* HfCaF₆ (space group Cc): ML-r2SCAN shifted to the HSE06 gap theoretical maximum power conversion efficiency of a 0.5 μm thick solar cell from direct absorption 0 %